- Ge–In$_{0.0625}$Al$_{0.5625}$Ga$_{0.375}$As$_{0.3125}$P$_{0.6875}$ heterointerface (substrate: GaP(001)): ML-HSE06 with spin–orbit coupling (remark: this method failed a lab check) hole barrier from the first layer into the second 1.37 eV